Ca5Y4Al2O14 [Pnma, #62] | ML-HSE06 | optical permittivity ε_opt: 3.27
HfRh4Zn3 [C2, #5], Zn–Hf exchange defect, charge: 0 | ML-r2SCAN | ΔE for site exchange of a nearby atom pair: 0.33 eV
Ta2Se/MoSSe monolayer (Se side down) | ML-r2SCAN+rVV10 with HSE06 band edges (remark: this method failed a lab check) | Schottky barrier Φn: 0.41 eV
LiWAsP [Pmn2_1, #31] | ML-r2SCAN+rVV10 | rigidity modulus: 53 GPa
a-In–Mg–Al–O (31.5 at.% In, 7 at.% Mg, 2.9 at.% Al and 58.6 at.% O) | ML-r2SCAN+rVV10 (remark: a learned potential made the glass) | Young's modulus: 113 GPa
HoAu4Ni [F-43m, #216], (100) slab | ML-r2SCAN | work function: 4.57 eV
As2Sb2S3 [R-3m, #166], (11-26) slab | an ML model of the study of adsorption in HSE06+D4 (starting from r2SCAN's structures) | E_ads of HCOO (HSE06+D4): -0.97 eV
Fe7Ge [P-6m2, #187], (11-20) slab | ML-r2SCAN | work function: 4.08 eV